{"formula": "W2Ta3Si4", "sg": "P21/c", "xc": "ML-DFT (r2SCAN)", "plasma frequency ωp [eV]": 3.77}
{"formula": "Ca4FeZn", "sg": "C2/c", "xc": "ML-DFT (r2SCAN)", "plasma frequency ωp [eV]": 2.20}
{"formula": "BaPdMgGa2", "sg": "P4/nmm", "xc": "ML-DFT (r2SCAN)", "plasma frequency ωp [eV]": 4.34}
{"formula": "Mn5Si3", "sg": "Im-3m", "xc": "ML-DFT (r2SCAN)", "plasma frequency ωp [eV]": 2.54}
{"formula": "Y2MgZn4In3", "sg": "P-4m2", "xc": "ML-DFT (r2SCAN)", "plasma frequency ωp [eV]": 4.66}
{"formula": "Sr3Y4Zn7CoCu2", "sg": "C2", "xc": "ML-DFT (r2SCAN)", "plasma frequency ωp [eV]": 2.26}
{"formula": "Fe3CoPt", "sg": "P21/m", "xc": "ML-DFT (r2SCAN)", "plasma frequency ωp [eV]": 5.38}
{"formula": "Al2Zn4Sn9Ru3", "sg": "P-6c2", "xc": "ML-DFT (r2SCAN)", "plasma frequency ωp [eV]": 2.99}
{"formula": "Pd3AuSn", "sg": "C2/c", "xc": "ML-DFT (r2SCAN)", "plasma frequency ωp [eV]": 5.88}
{"formula": "Li12La4Sn3Sb9Te2", "sg": "Pm", "xc": "ML-DFT (r2SCAN)", "plasma frequency ωp [eV]": 1.96}
{"formula": "ErFeCu4", "sg": "Pbam", "xc": "ML-DFT (r2SCAN)", "plasma frequency ωp [eV]": 3.29}
{"formula": "Ag2B14Mo7Pt", "sg": "I4/mmm", "xc": "ML-DFT (r2SCAN)", "r2SCAN plasma frequency [eV]": 3.40}
{"formula": "Mg9Sc3Ag2Pd4", "sg": "P4/mmm", "xc": "ML-DFT (r2SCAN)", "plasma frequency ωp [eV]": 4.44}
{"formula": "SrCaLa2Ni", "sg": "P4/mmm", "xc": "ML-DFT (r2SCAN)", "plasma frequency ωp [eV]": 2.67}
{"formula": "YAu2Co9", "sg": "R-3m", "xc": "ML-DFT (r2SCAN)", "plasma frequency ωp [eV]": 3.99}
{"formula": "ZrRhIr2", "sg": "R3m", "xc": "ML-DFT (r2SCAN)", "plasma frequency ωp [eV]": 5.17}